Neural-network predictions for real and hypothetical materials (not simulated directly)

| compound | theory | remark | result |
|---|---|---|---|
| InGaAs (In fraction 0.3125)/In₀.₂₅Al₀.₇₅As₀.₆₂₅Sb₀.₃₇₅, pseudomorphic on In₀.₃₇₅Al₀.₆₂₅As(001) | ML-HSE06 with spin–orbit coupling | this method failed a lab check | valence band discontinuity ΔE_v (positive if higher in In₀.₃₁₂₅Ga₀.₆₈₇₅As) -0.12 eV |
| Si0.5Ge0.5/Si0.3125Ge0.6875 on Si(001) | ML-HSE06 with spin–orbit coupling | this method failed a lab check | valence band discontinuity ΔE_v (positive if higher in Si₀.₅Ge₀.₅) -0.20 eV |
| InGaSb (In fraction 0.3125)/In₀.₀₆₂₅Al₀.₂₅Ga₀.₆₈₇₅Sb, pseudomorphic on GaSb(001) | ML-HSE06 with spin–orbit coupling | this method failed a lab check | valence band discontinuity ΔE_v (positive if higher in In₀.₃₁₂₅Ga₀.₆₈₇₅Sb) 0.19 eV |
| gallium antimonide/In₀.₄₃₇₅Al₀.₅₆₂₅As₀.₅₆₂₅Sb₀.₄₃₇₅, pseudomorphic on InAs(001) | ML-HSE06 with spin–orbit coupling | this method failed a lab check | valence band discontinuity ΔE_v (positive if higher in GaSb) 0.55 eV |
| Cd0.0625Mg0.9375Se0.6875Te0.3125/In0.1875Al0.8125As0.6875Sb0.3125 on InAs(110) | ML-HSE06 with spin–orbit coupling | this method failed a lab check | valence band discontinuity ΔE_v (positive if higher in Cd₀.₀₆₂₅Mg₀.₉₃₇₅Se₀.₆₈₇₅Te₀.₃₁₂₅) -1.35 eV |
| In₀.₆₈₇₅Ga₀.₃₁₂₅As₀.₈₁₂₅P₀.₁₈₇₅/AlGaSb (Al fraction 0.9375), pseudomorphic on InP(001) | ML-HSE06 with spin–orbit coupling | this method failed a lab check | valence band discontinuity ΔE_v (positive if higher in In₀.₆₈₇₅Ga₀.₃₁₂₅As₀.₈₁₂₅P₀.₁₈₇₅) -0.53 eV |
| InGaAs (In fraction 0.125)/InAlP (In fraction 0.75), pseudomorphic on In₀.₃₇₅Al₀.₆₂₅As(001) | ML-HSE06 with spin–orbit coupling | this method failed a lab check | valence band discontinuity ΔE_v (positive if higher in In₀.₁₂₅Ga₀.₈₇₅As) 0.63 eV |
| GaAs/Al0.125Ga0.875Sb on GaSb(110) | ML-HSE06 with spin–orbit coupling | this method failed a lab check | valence band discontinuity ΔE_v (positive if higher in GaAs) -0.26 eV |
| InGaAs (In fraction 0.6875)/InAlAs (In fraction 0.3125), pseudomorphic on InP(110) | ML-HSE06 with spin–orbit coupling | this method failed a lab check | valence band discontinuity ΔE_v (positive if higher in In₀.₆₈₇₅Ga₀.₃₁₂₅As) 0.36 eV |
| InAlAs (In fraction 0.9375)/InAsP (P fraction 0.25), pseudomorphic on GaSb(110) | ML-HSE06 with spin–orbit coupling | this method failed a lab check | valence band discontinuity ΔE_v (positive if higher in In₀.₉₃₇₅Al₀.₀₆₂₅As) 0.05 eV |
| indium arsenide/In₀.₅Al₀.₂₅Ga₀.₂₅As, pseudomorphic on InP(001) | ML-HSE06 with spin–orbit coupling | this method failed a lab check | valence band discontinuity ΔE_v (positive if higher in InAs) 0.28 eV |
| Zn₀.₁₈₇₅Mg₀.₈₁₂₅Se₀.₃₇₅Te₀.₆₂₅/gallium antimonide, pseudomorphic on InAs(001) | ML-HSE06 with spin–orbit coupling | this method failed a lab check | valence band discontinuity ΔE_v (positive if higher in Zn₀.₁₈₇₅Mg₀.₈₁₂₅Se₀.₃₇₅Te₀.₆₂₅) -1.50 eV |
| indium phosphide/InAlAs (In fraction 0.25), pseudomorphic on GaSb(001) | ML-HSE06 with spin–orbit coupling | this method failed a lab check | valence band discontinuity ΔE_v (positive if higher in InP) -0.12 eV |
| Al0.1875Ga0.8125P/Al0.3125Ga0.6875P on GaP(110) | ML-HSE06 with spin–orbit coupling | this method failed a lab check | valence band discontinuity ΔE_v (positive if higher in Al₀.₁₈₇₅Ga₀.₈₁₂₅P) 0.07 eV |
| InAlN (In fraction 0.125)/InGaN (In fraction 0.25), pseudomorphic on In₀.₂₅Ga₀.₇₅N(0001) | ML-HSE06 with spin–orbit coupling | this method failed a lab check | valence band discontinuity ΔE_v (positive if higher in In₀.₁₂₅Al₀.₈₇₅N) -0.46 eV |
| In0.6875Al0.3125As/In0.9375Al0.0625P on In0.9375Al0.0625P(110) | ML-HSE06 with spin–orbit coupling | this method failed a lab check | valence band discontinuity ΔE_v (positive if higher in In₀.₆₈₇₅Al₀.₃₁₂₅As) 0.42 eV |
| In₀.₆₂₅Al₀.₃₇₅As₀.₂₅P₀.₇₅/In₀.₁₈₇₅Al₀.₈₁₂₅As₀.₁₈₇₅Sb₀.₈₁₂₅, pseudomorphic on GaSb(110) | ML-HSE06 with spin–orbit coupling | this method failed a lab check | valence band discontinuity ΔE_v (positive if higher in In₀.₆₂₅Al₀.₃₇₅As₀.₂₅P₀.₇₅) -0.47 eV |
| Hg0.375Mg0.625S0.8125Te0.1875/In0.8125Al0.1875As0.9375P0.0625 on GaSb(001) | ML-HSE06 with spin–orbit coupling | this method failed a lab check | valence band discontinuity ΔE_v (positive if higher in Hg₀.₃₇₅Mg₀.₆₂₅S₀.₈₁₂₅Te₀.₁₈₇₅) -0.74 eV |
| Al0.375Ga0.625P0.0625Sb0.9375/InAs on InAs(001) | ML-HSE06 with spin–orbit coupling | this method failed a lab check | valence band discontinuity ΔE_v (positive if higher in Al₀.₃₇₅Ga₀.₆₂₅P₀.₀₆₂₅Sb₀.₉₃₇₅) 0.41 eV |
| Al0.6875Ga0.3125As0.5625P0.4375/MgS on In0.375Al0.625As(001) | ML-HSE06 with spin–orbit coupling | this method failed a lab check | valence band discontinuity ΔE_v (positive if higher in Al₀.₆₈₇₅Ga₀.₃₁₂₅As₀.₅₆₂₅P₀.₄₃₇₅) 2.14 eV |
| Al₀.₅₆₂₅Ga₀.₄₃₇₅As₀.₆₈₇₅P₀.₃₁₂₅/In₀.₅Ga₀.₅As₀.₁₂₅P₀.₈₇₅, pseudomorphic on GaAs(001) | ML-HSE06 with spin–orbit coupling | this method failed a lab check | valence band discontinuity ΔE_v (positive if higher in Al₀.₅₆₂₅Ga₀.₄₃₇₅As₀.₆₈₇₅P₀.₃₁₂₅) -0.03 eV |
| In₀.₅Ga₀.₅As₀.₃₁₂₅P₀.₆₈₇₅/gallium arsenide, pseudomorphic on In₀.₇₅Ga₀.₂₅P(110) | ML-HSE06 with spin–orbit coupling | this method failed a lab check | valence band discontinuity ΔE_v (positive if higher in In₀.₅Ga₀.₅As₀.₃₁₂₅P₀.₆₈₇₅) -0.34 eV |
| InAlP (In fraction 0.625)/AlGaAs (Al fraction 0.5625), pseudomorphic on GaAs(001) | ML-HSE06 with spin–orbit coupling | this method failed a lab check | valence band discontinuity ΔE_v (positive if higher in In₀.₆₂₅Al₀.₃₇₅P) -0.31 eV |
| InAsP (P fraction 0.4375)/In₀.₃₁₂₅Al₀.₆₂₅Ga₀.₀₆₂₅As, pseudomorphic on InSb(001) | ML-HSE06 with spin–orbit coupling | this method failed a lab check | valence band discontinuity ΔE_v (positive if higher in InAs₀.₅₆₂₅P₀.₄₃₇₅) -0.02 eV |
| In₀.₃₁₂₅Al₀.₆₈₇₅As₀.₃₇₅Sb₀.₆₂₅/gallium antimonide, pseudomorphic on InAs₀.₆₈₇₅Sb₀.₃₁₂₅(001) | ML-HSE06 with spin–orbit coupling | this method failed a lab check | valence band discontinuity ΔE_v (positive if higher in In₀.₃₁₂₅Al₀.₆₈₇₅As₀.₃₇₅Sb₀.₆₂₅) -0.44 eV |
| In₀.₉₃₇₅Al₀.₀₆₂₅As₀.₈₇₅Sb₀.₁₂₅/AlAsSb (Sb fraction 0.5625), pseudomorphic on InAs(001) | ML-HSE06 with spin–orbit coupling | this method failed a lab check | valence band discontinuity ΔE_v (positive if higher in In₀.₉₃₇₅Al₀.₀₆₂₅As₀.₈₇₅Sb₀.₁₂₅) 0.07 eV |
| Al0.0625Ga0.9375As0.375P0.625/In0.3125Al0.6875As0.0625P0.9375 on In0.6875Al0.3125As(001) | ML-HSE06 with spin–orbit coupling | this method failed a lab check | valence band discontinuity ΔE_v (positive if higher in Al₀.₀₆₂₅Ga₀.₉₃₇₅As₀.₃₇₅P₀.₆₂₅) 0.52 eV |
| In₀.₁₈₇₅Al₀.₁₂₅Ga₀.₆₈₇₅As/In₀.₅Al₀.₁₈₇₅Ga₀.₃₁₂₅As₀.₈₁₂₅Sb₀.₁₈₇₅, pseudomorphic on In₀.₆₈₇₅Ga₀.₃₁₂₅As(001) | ML-HSE06 with spin–orbit coupling | this method failed a lab check | valence band discontinuity ΔE_v (positive if higher in In₀.₁₈₇₅Al₀.₁₂₅Ga₀.₆₈₇₅As) 0.00 eV |
| GaAs0.6875P0.25Sb0.0625/CdS0.8125Se0.1875 on GaAs(110) | ML-HSE06 with spin–orbit coupling | this method failed a lab check | valence band discontinuity ΔE_v (positive if higher in GaAs₀.₆₈₇₅P₀.₂₅Sb₀.₀₆₂₅) 1.13 eV |
| gallium nitride/CdZnO (Cd fraction 0.0625), pseudomorphic on GaN(0001) | ML-HSE06 with spin–orbit coupling | this method failed a lab check | valence band discontinuity ΔE_v (positive if higher in GaN) -0.15 eV |
| indium arsenide/gallium arsenide, pseudomorphic on InP(001) | ML-HSE06 with spin–orbit coupling | this method failed a lab check | valence band discontinuity ΔE_v (positive if higher in InAs) -0.01 eV |
| ZnSTe (Te fraction 0.3125)/SiGe (Ge fraction 0.96875), pseudomorphic on GaAs(001) | ML-HSE06 with spin–orbit coupling | this method failed a lab check | valence band discontinuity ΔE_v (positive if higher in ZnS₀.₆₈₇₅Te₀.₃₁₂₅) -1.12 eV |